Approximate values from a learned model for known or invented materials (not simulated directly):

Y$_{3}$Zn$_{2}$Cu$_{6}$ in Pmmm, orthorhombic / ML-GGA-PBEsol / electrical resistivity at 300 K 25.0 μΩ cm